* orthorhombic BeTiN$_2$ (Pna2$_1$), N-on-Ti antisite defect: ML-r2SCAN with HSE06 band edges (remark: further charges may be stable) (0/-) thermodynamic transition level above the valence band edge 2.28 eV
* orthorhombic Cs$_5$Nb$_2$S$_4$H$_9$ (Immm), Cs vacancy defect: ML-r2SCAN+rVV10 with HSE06 band edges (remark: further charges may be stable) (0/-) thermodynamic transition level above the valence band edge 0.87 eV
* cubic ordered In$_{0.875}$Al$_{0.125}$P (F$\bar{4}$3m), O atom occupying a P lattice site: ML-HSE06 (remark: further charges may be stable) (0/-) thermodynamic transition level above the valence band edge 1.50 eV
* HgIn4As4Se (R3m), Li on Hg's site: ML-r2SCAN+rVV10 with HSE06 band edges (remark: further charges may be stable) (0/-) thermodynamic transition level above the valence band edge 0.01 eV
* hexagonal BSb (P6$_3$mc), Fe atom occupying a Sb lattice site: ML-r2SCAN+rVV10 with HSE06 band edges (remark: further charges may be stable) (0/-) thermodynamic transition level above the valence band edge 0.26 eV
* BaTeO3 (P21/m), N on O's site: ML-r2SCAN with HSE06 band edges (remark: further charges may be stable) (0/-) thermodynamic transition level above the valence band edge 1.78 eV
* tetragonal K$_6$MgSi$_2$Se$_8$ (P4$_2$/mmc), interstitial Si: ML-DD-RSH-CAM (remark: further charges may be stable) (0/-) thermodynamic transition level above the valence band edge 3.06 eV
* Ca2Ge3O8 (C2/m), Li on Ca's site: ML-DD-RSH-CAM (remark: further charges may be stable) (0/-) thermodynamic transition level above the valence band edge 2.48 eV
* Ba3Sn2P4 (C2/c), S on P's site: ML-HSE06 (remark: further charges may be stable) (0/-) thermodynamic transition level above the valence band edge 1.27 eV
* rhombohedral TlLuTe$_2$ (R$\bar{3}$m), Zr atom occupying a Lu lattice site: ML-r2SCAN+rVV10 with HSE06 band edges (remark: further charges may be stable) (0/-) thermodynamic transition level above the valence band edge 0.68 eV
* monoclinic Na$_3$CeAc$_2$S$_6$ (C2/m), Ac vacancy defect: ML-HSE06 (remark: further charges may be stable) (0/-) thermodynamic transition level above the valence band edge 0.99 eV
* orthorhombic Gd$_2$SiO$_5$ (Cmc2$_1$), Si vacancy defect: ML-r2SCAN with HSE06 band edges (remark: further charges may be stable) (0/-) thermodynamic transition level above the valence band edge 2.16 eV
* tetragonal Ba$_2$ZnN$_2$ (I4/mmm), Zn-on-N antisite defect: ML-r2SCAN with HSE06 band edges (remark: further charges may be stable) (0/-) thermodynamic transition level above the valence band edge 1.25 eV
* tetragonal K$_4$ZnIn$_2$FeTe$_7$ (I$\bar{4}$), Te-on-In antisite defect: ML-HSE06 (remark: further charges may be stable) (0/-) thermodynamic transition level above the valence band edge 0.88 eV
* GaIn4P5 (Imm2), P on Ga's site: ML-DD-RSH-CAM (remark: further charges may be stable) (0/-) thermodynamic transition level above the valence band edge 1.70 eV